Task: estimate the ML-r2SCAN result for CsGaSb4 (cesium gallium antimonide) in No. 62 (temperature: 300).
Answer: mean lattice thermal conductivity with one isotope of each element at 300 K by the Boltzmann equation in r2SCAN 1.56 W/(m K)

Q: What does ML-r2SCAN+rVV10 give for silver indium titanium selenide (AgInTiSe<sub>4</sub>) in I-4, #82?
A: The mean lattice thermal conductivity with one isotope of each element at 300 K by the Boltzmann equation in r2SCAN is 1.38 W/(m K).

Q: What does ML-r2SCAN give for Sr<sub>5</sub>N<sub>2</sub>O<sub>2</sub> in C2/m, #12 (temperature: 300)?
A: The mean lattice thermal conductivity with one isotope of each element at 300 K by the Boltzmann equation in r2SCAN is 2.59 W/(m K).

Q: What does ML-r2SCAN+rVV10 give for Na<sub>2</sub>InSbSe<sub>4</sub> in P2/m, #10 (temperature: 300)?
A: The mean lattice thermal conductivity with one isotope of each element at 300 K by the Boltzmann equation in r2SCAN is 1.31 W/(m K).